# room-temperature ML-estimated atomic volume for BrFeH5N2Ni6Si4
value = '10.8 Å³ per atom'
# room-temperature ML-estimated atomic volume for AsBHLiO9P2
value = '10.9 Å³ per atom'
# room-temperature ML-estimated atomic volume for KIr0.94Pd0.06F6
value = '14.2 Å³ per atom'
# room-temperature ML-estimated atomic volume for Ge3N4O3Sm2
value = '13.8 Å³ per atom'
# room-temperature ML-estimated atomic volume for EuF3Li
value = '12.1 Å³ per atom'
# room-temperature ML-estimated atomic volume for Ni2C
value = '9.3 Å³ per atom'
# room-temperature ML-estimated atomic volume for NdO3Pr
value = '15.7 Å³ per atom'
# room-temperature ML-estimated atomic volume for CdH8C6N2Cl
value = '11.8 Å³ per atom'